Machine-learning estimates, not calculations

ML-predicted r2SCAN+rVV10 gives trigonal Ag2F(10-10)/tetragonal CuAl2(101) a work of separation of 2.26 J/m².
ML-predicted r2SCAN+rVV10 gives Fd-3m HfMo2(110) on Pm-3m Ba3SnO(110) a work of separation of 1.7 J/m².
ML-predicted r2SCAN+rVV10 gives 3C-Ag(111)/orthorhombic ZnCl2(010) (remark: this method failed a lab check: work of separation) a work of separation of 0.58 J/m².
ML-predicted r2SCAN+rVV10 predicts that Fm-3m Li2Se(111) on I41/amd CaCrO4(100) has a work of separation of 0.5 J/m².
ML-predicted r2SCAN+rVV10 predicts that tetragonal SrS2(100)/trigonal La2O2S(01-11) has a work of separation of 0.73 J/m².
ML-predicted r2SCAN+rVV10 gives cubic NaF(100)/calcium ferrite-type SrIn2O4(001) a work of separation of 0.84 J/m².
ML-predicted r2SCAN+rVV10 gives Fd-3m YNi2(100) on Fm-3m TaN(100) a work of separation of 2.4 J/m².
ML-predicted r2SCAN+rVV10 gives I4/mmm Pa(101) on R-3m B6O(10-11) (remark: this method failed a lab check: work of separation) a work of separation of 4.37 J/m².